Estimates for ideal, clean interfaces

CaCu5-type YCo5(10-10)/t-ZrO2(001) stack | ML-predicted r²SCAN+rVV10 (remark: this method failed a lab check: work of separation) | ideal work of separation (W_sep): 1.8 J/m^2
I-42d CuAlSe2(101) on C2/c Nb2O5(111) | ML-predicted r²SCAN+rVV10 | ideal work of separation (W_sep): 0.5 J/m^2